Estimates from a network trained on simulations for known or invented materials.

ML-r²SCAN predicts that a-Hf₂₅.₆Al₁₁O₅₅.₂N₈.₃ (remark: a learned potential made the glass) has a low-frequency dielectric constant of 17.5.